ML-r2SCAN predicts that the (301) ReCeGe surface (Imma, #74) has a work function of 3.23 eV.

ML-r2SCAN predicts that NiCr3Fe4 (Pmmm) has a bulk modulus of 134 GPa.

ML-r2SCAN+rVV10 gives TiS3(10-1)/MgAl2O4(111) (remark: this method failed a lab check) a work of separation of 1.31 J/m².

ML-HSE06 + spin-orbit coupling gives HgxCd1−xS (x = 0.3125)/InxAl1−xAs (x = 0.5625) (substrate: InP(001)) (remark: this method failed a lab check) a hole barrier from the first layer into the second of -0.85 eV.

ML-r2SCAN with HSE06 band edges predicts that Te on Cd's site in CaCd2Te3 (Imm2) (remark: further charges may be stable) has a transition level above valence band (0/-1) of 1.50 eV.

ML-r2SCAN gives CuRu5Ti2P2 (P4/mbm, #127) a shear modulus of 108 GPa.

ML-r2SCAN+U on a learned potential's paths predicts that Ni vacancy migration in nickel tungstate (Cm, #8) (ion charge: 2, path: the easiest) has a migration barrier of 1.76 eV.

ML-r2SCAN gives amorphous Hf–Cu–P (74 at.% Hf, 9 at.% Cu and 17 at.% P) (remark: a learned potential made the glass; the modulus is about 15% above a fully relaxed glass's) a Young's modulus of 119 GPa.

ML-r2SCAN on a learned potential's paths gives O diffusing interstitially in VHf2O (P6_3/mmc, #194) (path: the easiest) a migration barrier of 1.72 eV.

ML-r2SCAN+rVV10 gives amorphous W-Hf-Si-Y-O-N (cation ratio W:Hf:Si:Y = 61:30:5:4, N/(N+O) = 0.34) (remark: a learned potential made the glass) a density of 7.77 g/cm³.

ML-r2SCAN+D3 gives amorphous Ge–As–S (9 at.% Ge, 9 at.% As and 82 at.% S) (remark: a learned potential made the glass) a formation energy of -0.05 eV/atom.

ML-r2SCAN predicts that AuIrSn2Cr2 (Imm2, #44) has a plasma frequency of 2.50 eV.

ML-r2SCAN on a learned potential's paths predicts that O vacancy migration in Ga3WN20O56 (P1, #1) (ion charge: -2, path: the easiest) has a migration barrier of 0.81 eV.

ML-r2SCAN predicts that Zn2CdBeP4 (P2_1, #4) has an electronic permittivity by r2SCAN of 12.5.

ML-r2SCAN+rVV10 gives amorphous Si-B-O-N (cation ratio Si:B = 61:39, N/(N+O) = 0.33) (remark: a learned potential made the glass) a formation energy of -2.12 eV/atom.

ML-GW (G0W0 from r2SCAN) gives V7Mn2K4As3O29 (P4/nmm, #129) an estimated band gap of 2.79 eV.

an ML model of the study of adsorption in HSE06 (starting from r2SCAN+rVV10's structures) gives the (110) Bi3Sc4Se surface (Cmmm, #65) an adsorption energy of O by HSE06 of -1.90 eV.

ML-r2SCAN+rVV10 gives CaO(100)/Na2Te(111) (remark: this method failed a lab check) a work of separation of 0.39 J/m².

ML-r2SCAN predicts that the (001) SnGaPt6 surface (I-42m, #121) has a surface energy of 1.69 J/m2.

ML-PBEsol predicts that PtNbTa3O3 (Imm2, #44) has an estimated band gap of 0.00 eV.

ML-r2SCAN gives Na4Nb2SbAsO12 (C2) an estimated band gap of 3.05 eV.

ML-r2SCAN+rVV10 gives Sr5KAs2Se2Cl7 (C2/c, #15) a formation energy of -2.31 eV/atom.

ML-HSE06 + spin-orbit coupling predicts that InxGa1−xN (x = 0.0625)/InxAl1−xN (x = 0.25) (substrate: AlN(0001)) (remark: this method failed a lab check) has an electron barrier from the first layer into the second of 0.16 eV.

an ML model of a dielectric-dependent hybrid + spin-orbit coupling gives β-Al0.75In0.5Ga0.75O3/β-AlxIn1−xGaO3 (x = 0.75) (substrate: β-Al0.75Ga1.25O3(001)) (remark: this method failed a lab check) a hole barrier from the first layer into the second of 0.18 eV.